In place of calculations or measurements, all entries below give a machine-learned model's estimate of what the named method would yield. Some random noise has been added.

Applied to Sc5Si3 on Si(111) with the Fe_i defect at the interface (remark: an idealized interface), surrogate r2SCAN gives the segregation energy per atom (most stable interface position minus a position inside the semiconductor) as -2.96 eV.
For the segregation energy (best interface site versus semiconductor bulk, negative values favour pile-up) of P on the Si sublattice at the buried interface of Ni4B3-covered Si(001) (remark: an idealized interface), surrogate r2SCAN yields -0.5 eV.
The surrogate r2SCAN data give the interface segregation energy (lowest-energy interface site minus semiconductor bulk site) for substitutional N on the Si site where amorphous Al2Mg2O5 meets Si(001) (remark: an idealized interface; a learned potential made the glass) as -1.4 eV.
Modelling Bi occupying one Si site at the boundary between Si(110) and a film of TiPt3 (remark: an idealized interface) with surrogate r2SCAN, one finds that the segregation energy (best interface site versus semiconductor bulk, negative values favour pile-up) is -1.75 eV.
Applied to a single As atom replacing Si at the interface that Si(111) forms with NbGe2 (remark: an idealized interface), surrogate r2SCAN gives the segregation energy as -0.75 eV.
Within the surrogate r2SCAN approximation, the interfacial dopant segregation energy for the Nb3Ge/Si(001) interface with an interstitial Ni atom (remark: an idealized interface) takes the value about -1.7 eV.
The entry for Bi on the Si sublattice at the junction of Sc (hcp) and SiGe(110) (remark: an idealized interface) records the surrogate r2SCAN segregation energy (minimum dopant energy over interface sites minus its energy within the semiconductor) as -1.68 eV.
The short answer is that the surrogate r2SCAN interfacial segregation energy for the Mn_i defect at the interface of Si(111) with an overlayer of ZrGe (remark: an idealized interface) is about -2.5 eV.
Method: surrogate r2SCAN; property: dopant segregation energy (positive if the dopant prefers the semiconductor interior to every interface site); structure: Mg on SiGe(001) with the S-on-Si substitution at the interface (remark: an idealized interface); value: about -4.7 eV.
If surrogate r2SCAN is used for a single Zr interstitial at the interface between Ru and Ge(110) (remark: an idealized interface), the resulting segregation energy per atom (most stable interface position minus a position inside the semiconductor) is -2.9 eV.
Surrogate r2SCAN segregation energy per dopant atom for the TaRh3/Si(110) interface with substitutional S (remark: an idealized interface): -2.8 eV.
Based on surrogate r2SCAN, the segregation energy (energy change on moving the dopant from inside the semiconductor to its most stable interface site) for Be at a site normally held by Si at the interface of Si(111) with an overlayer of Nb3Ir (relaxed from COD 4124664) (remark: an idealized interface) is estimated at about -2.0 eV.
Turning to a single Al atom replacing Si at the junction of Sc3Si5 (AlB2 type with ordered vacancies) and SiGe(110) (remark: an idealized interface), the surrogate r2SCAN energy of segregation (dopant at the optimal interface site minus dopant in the semiconductor) amounts to about -0.5 eV.
For the B_i defect located at the Si(001)/ZrOs boundary (remark: an idealized interface), the segregation energy (best interface site versus semiconductor bulk, negative values favour pile-up) at the surrogate r2SCAN level of theory is -3.3 eV.
